amorphous Si0.6Ca0.4O1.6 on Si by ML-r2SCAN with hybrid band edges (remark: a learned potential made the glass; this method failed a lab check) => electron barrier 2.3 eV